Surrogate-model predictions

When CoGe$_{2}$ (110) grown on InP (110) is calculated with ML-predicted r2SCAN+rVV10 (remark: this method failed a lab check: work of separation), the work of separation is 1.71 J/m².